Zn5Ag5Pd10Au4 (space group C2/m)
functional: ML-DFT-r2SCAN
phonon-limited resistivity at 300 K: 4.8 μΩ cm

SnMoSe2 (space group P63/mmc)
functional: ML-PBEsol + spin-orbit coupling
phonon-limited resistivity at 300 K: 39.9 μΩ cm

Ho2CuC2 (space group I4/mmm)
functional: ML-DFT-r2SCAN
phonon-limited resistivity at 300 K: 26.8 μΩ cm

Ti3ZnHg4C (space group Amm2)
functional: ML-DFT-r2SCAN
phonon-limited resistivity at 300 K: 51 μΩ cm

Na2Rh2Sb (space group C2/c)
functional: ML-DFT-r2SCAN
phonon-limited resistivity at 300 K: 35.3 μΩ cm

ScNiCoGe3 (space group I4/mmm)
functional: ML-DFT-r2SCAN
phonon-limited resistivity at 300 K: 39.1 μΩ cm

Hf2VBeGe5 (space group Amm2)
functional: ML-DFT-r2SCAN
phonon-limited resistivity at 300 K: 41.1 μΩ cm

ZrSi4Ag (space group F-43m)
functional: ML-DFT-r2SCAN
phonon-limited resistivity at 300 K: 33.2 μΩ cm

Pb3Ga2Te2 (space group Cm)
functional: ML-DFT-r2SCAN
phonon-limited resistivity at 300 K: 95 μΩ cm

Li8MgNi (space group P4/nmm)
functional: ML-DFT-r2SCAN
phonon-limited resistivity at 300 K: 11.0 μΩ cm

Zr3In3Ni9Ir5 (space group R3m)
functional: ML-DFT-r2SCAN
phonon-limited resistivity at 300 K: 56 μΩ cm

La3HfTl2Au (space group I4/mmm)
functional: ML-PBEsol + spin-orbit coupling
phonon-limited resistivity at 300 K: 110 μΩ cm

HoHf3NbGeC (space group P4/mmm)
functional: ML-DFT-PBEsol
phonon-limited resistivity at 300 K: 49 μΩ cm

Sc3SnS2 (space group Immm)
functional: ML-DFT-r2SCAN
phonon-limited resistivity at 300 K: 28.1 μΩ cm

Ti4Nb3Al (space group P4/mmm)
functional: ML-DFT-r2SCAN
phonon-limited resistivity at 300 K: 79 μΩ cm

Th2Sc3Zn6Pd13 (space group Pmmn)
functional: ML-DFT-r2SCAN
phonon-limited resistivity at 300 K: 30.0 μΩ cm

CaLa8Co4 (space group C2/m)
functional: ML-DFT-r2SCAN
phonon-limited resistivity at 300 K: 131 μΩ cm

Ag5Al3 (space group Pbam)
functional: ML-DFT-r2SCAN
phonon-limited resistivity at 300 K: 8.6 μΩ cm

YFe (space group Pm-3m)
functional: ML-DFT-PBEsol
phonon-limited resistivity at 300 K: 40.3 μΩ cm

Cu4SnSb (space group F-43m)
functional: ML-DFT-r2SCAN
phonon-limited resistivity at 300 K: 11.5 μΩ cm

YMgZnIn (space group F-43m)
functional: ML-DFT-r2SCAN
phonon-limited resistivity at 300 K: 15.7 μΩ cm

Au2RhSn (space group P4/mmm)
functional: ML-DFT-r2SCAN
phonon-limited resistivity at 300 K: 23.6 μΩ cm

Hf2SnC (space group C2/m)
functional: ML-DFT-r2SCAN
phonon-limited resistivity at 300 K: 18.4 μΩ cm

LaY14Mg (space group Amm2)
functional: ML-DFT-r2SCAN
phonon-limited resistivity at 300 K: 178 μΩ cm

SrCdAg3Sb5 (space group Fmm2)
functional: ML-PBEsol + spin-orbit coupling
phonon-limited resistivity at 300 K: 53 μΩ cm

BaCuSn2 (space group Cmcm)
functional: ML-DFT-r2SCAN
phonon-limited resistivity at 300 K: 31.7 μΩ cm

Zn2Be3B (space group R-3m)
functional: ML-DFT-PBEsol
phonon-limited resistivity at 300 K: 7.7 μΩ cm

Zr5MoC6 (space group C2/m)
functional: ML-DFT-r2SCAN
phonon-limited resistivity at 300 K: 48 μΩ cm

LiPb (space group Pm-3m)
functional: ML-DFT-r2SCAN
phonon-limited resistivity at 300 K: 15.6 μΩ cm

Sc6PdCu2 (space group Immm)
functional: ML-DFT-r2SCAN
phonon-limited resistivity at 300 K: 198 μΩ cm

MnAl2Sn (space group Immm)
functional: ML-PBEsol + spin-orbit coupling
phonon-limited resistivity at 300 K: 41.2 μΩ cm

CsB6 (space group Pm-3m)
functional: ML-DFT-r2SCAN
phonon-limited resistivity at 300 K: 17.8 μΩ cm